# ML estimates for possibly hypothetical materials (not calculations)

With an ML model of a dielectric-dependent hybrid + spin-orbit coupling, we obtain for La0.5Y0.5Al0.5Ga0.5O3/AgTaO3 on SrTiO3(001) (remark: this method failed a lab check) an Ev(first layer) - Ev(second layer) of -0.85 eV.
Calculations on the NaTaO3/KNbO3 heterojunction grown on AgSbO3(001) with an ML model of a dielectric-dependent hybrid + spin-orbit coupling (remark: this method failed a lab check) yield an Ev(first layer) - Ev(second layer) of -0.27 eV.
Calculations on La0.5Bi0.5InO3/SrSnO3 on Sr0.5Pb0.5HfO3(001) with an ML model of a dielectric-dependent hybrid + spin-orbit coupling (remark: this method failed a lab check) yield an Ev(first layer) - Ev(second layer) of 1.28 eV.
With an ML model of a dielectric-dependent hybrid + spin-orbit coupling, we obtain for PbZrO3/PbHfO3 on KNbO3(001) (remark: this method failed a lab check) an Ev(first layer) - Ev(second layer) of 0.10 eV.
Calculations on the La0.5Y0.5Al0.5Sc0.5O3/NaTaO3 heterojunction grown on Sr0.5Pb0.5TiO3(001) with an ML model of a dielectric-dependent hybrid + spin-orbit coupling (remark: this method failed a lab check) yield an Ev(first layer) - Ev(second layer) of 0.14 eV.
Calculations on the KTaO3/SrZrO3 heterojunction grown on SrZr0.75Sn0.25O3(001) with an ML model of a dielectric-dependent hybrid + spin-orbit coupling (remark: this method failed a lab check) yield an Ev(first layer) - Ev(second layer) of 0.51 eV.
Calculations on the YScO3/BiScO3 heterojunction grown on KNbO3(001) with an ML model of a dielectric-dependent hybrid + spin-orbit coupling (remark: this method failed a lab check) yield an Ev(first layer) - Ev(second layer) of -0.90 eV.
With an ML model of a dielectric-dependent hybrid + spin-orbit coupling, we obtain for Sr0.5Pb0.5TiO3/PbHfO3 on LSAT(001) (remark: this method failed a lab check) an Ev(first layer) - Ev(second layer) of 0.31 eV.
Calculations on the Ba0.5Ca0.5ZrO3/Ba0.5Sr0.5Zr0.75Sn0.25O3 heterojunction grown on Ba0.5Ca0.5ZrO3(001) with an ML model of a dielectric-dependent hybrid + spin-orbit coupling (remark: this method failed a lab check) yield an Ev(first layer) - Ev(second layer) of 0.06 eV.
With an ML model of a dielectric-dependent hybrid + spin-orbit coupling, we obtain for the Ba0.5Pb0.5HfO3/AgTa0.5Nb0.5O3 heterojunction grown on SrSnO3(001) (remark: this method failed a lab check) an Ev(first layer) - Ev(second layer) of -0.08 eV.
Calculations on BiScO3/BaSn0.5Ge0.5O3 on AgTaO3(001) with an ML model of a dielectric-dependent hybrid + spin-orbit coupling (remark: this method failed a lab check) yield an Ev(first layer) - Ev(second layer) of 1.16 eV.
Calculations on β-Al1.5Ga0.5O3/β-Al0.25In0.25Ga1.5O3 on β-In0.25Ga1.75O3(010) with an ML model of a dielectric-dependent hybrid + spin-orbit coupling (remark: this method failed a lab check) yield an Ev(first layer) - Ev(second layer) of -0.13 eV.
With an ML model of a dielectric-dependent hybrid + spin-orbit coupling, we obtain for β-Al1.25In0.25Ga0.5O3/β-Al0.5In0.25Ga1.25O3 on β-Ga2O3(−201) (remark: this method failed a lab check) an Ev(first layer) - Ev(second layer) of -0.28 eV.
Calculations on the β-Al0.5Ga1.5O3/β-Al0.5In0.5GaO3 heterojunction grown on β-Ga2O3(−201) with an ML model of a dielectric-dependent hybrid + spin-orbit coupling (remark: this method failed a lab check) yield an Ev(first layer) - Ev(second layer) of -0.42 eV.
Calculations on the Ba0.5Sr0.5ZrO3/LaYO3 heterojunction grown on BiInO3(001) with an ML model of a dielectric-dependent hybrid + spin-orbit coupling (remark: this method failed a lab check) yield an Ev(first layer) - Ev(second layer) of -0.38 eV.
With an ML model of a dielectric-dependent hybrid + spin-orbit coupling, we obtain for the Ba0.5Sr0.5Hf0.25Sn0.75O3/La0.5Y0.5Sc0.5In0.5O3 heterojunction grown on K0.5Ag0.5TaO3(001) (remark: this method failed a lab check) an Ev(first layer) - Ev(second layer) of -0.67 eV.